{"formula": "(11-2) Ca2NiSO6 surface", "sg": "No. 14", "xc": "ML-r²SCAN", "valence band maximum below the vacuum level [eV]": 6.1}
{"formula": "(102) BiMgSiS4 surface", "sg": "No. 126", "xc": "ML-r²SCAN", "valence band maximum below the vacuum level [eV]": 5.8}
{"formula": "(01-12) ordered Mg0.5Hg0.5O surface", "sg": "No. 166", "xc": "ML-r²SCAN", "valence band maximum below the vacuum level [eV]": 6.0}
{"formula": "Na2InNpCl6", "sg": "R3", "case": "(01-12) surface", "xc": "ML-r2SCAN+rVV10", "valence band maximum below the vacuum level [eV]": 5.0}
{"formula": "K2NiSb", "sg": "Cmcm", "case": "(100) surface", "xc": "ML-r2SCAN+rVV10", "valence band maximum below the vacuum level [eV]": 1.5}
{"formula": "(210) Al5Fe3Co2S2O20 surface", "sg": "No. 82", "xc": "ML-r²SCAN", "valence band maximum below the vacuum level [eV]": 5.6}
{"formula": "CsTm3GeS7", "sg": "P63", "case": "(10-10) surface", "xc": "ML-r²SCAN", "remark": "4f levels left out", "valence band maximum below the vacuum level [eV]": 5.1}
{"formula": "C10H17", "sg": "P-1", "case": "(21-1) surface", "xc": "ML-r²SCAN", "valence band maximum below the vacuum level [eV]": 5.0}
{"formula": "(110) ZnSi3C2N2 surface", "sg": "No. 115", "xc": "ML-r²SCAN", "valence band maximum below the vacuum level [eV]": 5.3}
{"formula": "(01-14) Mg3HfSn2N6 surface", "sg": "No. 164", "xc": "ML-r2SCAN+rVV10", "valence band maximum below the vacuum level [eV]": 4.5}
{"formula": "(010) Mg3Se2S surface", "sg": "No. 9", "xc": "ML-r2SCAN+rVV10", "valence band maximum below the vacuum level [eV]": 6.5}
{"formula": "H2Si2O3", "sg": "R-3m", "case": "(10-11) surface", "xc": "ML-r²SCAN", "valence band maximum below the vacuum level [eV]": 7.8}
{"formula": "CaAl2Sb2(AsO4)6", "sg": "R-3", "case": "(10-10) surface", "xc": "ML-r2SCAN+U", "valence band maximum below the vacuum level [eV]": 8.0}
{"formula": "(100) RbGa11Sb12 surface", "sg": "No. 5", "xc": "ML-r2SCAN+rVV10", "valence band maximum below the vacuum level [eV]": 3.1}
{"formula": "(001) K10Ni7Al12O36 surface", "sg": "No. 12", "xc": "ML-r²SCAN", "valence band maximum below the vacuum level [eV]": 2.3}
{"formula": "(102) PbO2 surface", "sg": "No. 122", "xc": "ML-r²SCAN", "valence band maximum below the vacuum level [eV]": 7.5}
{"formula": "(110) CsAgZrSe2S surface", "sg": "No. 63", "xc": "ML-r2SCAN+rVV10", "valence band maximum below the vacuum level [eV]": 3.3}
{"formula": "(110) W2Si3O12 surface", "sg": "No. 66", "xc": "ML-GGA-PBEsol", "valence band maximum below the vacuum level [eV]": 7.5}
{"formula": "(010) HgCdPCl surface", "sg": "No. 33", "xc": "ML-r2SCAN+rVV10", "valence band maximum below the vacuum level [eV]": 6.2}
{"formula": "(001) Ba2Y2S5 surface", "sg": "No. 11", "xc": "ML-r2SCAN+rVV10", "valence band maximum below the vacuum level [eV]": 4.8}
{"formula": "(201) Mn2ZnO2Cl2 surface", "sg": "No. 12", "xc": "ML-r2SCAN+rVV10", "valence band maximum below the vacuum level [eV]": 5.6}
{"formula": "Ag2PbSnO4", "sg": "I222", "case": "(010) surface", "xc": "ML-r2SCAN+rVV10", "valence band maximum below the vacuum level [eV]": 5.7}
{"formula": "(111) Zr2TiN4 surface", "sg": "No. 10", "xc": "ML-r²SCAN", "valence band maximum below the vacuum level [eV]": 4.5}
{"formula": "(102) BaCuAsS4 surface", "sg": "No. 82", "xc": "ML-r2SCAN+rVV10", "valence band maximum below the vacuum level [eV]": 5.0}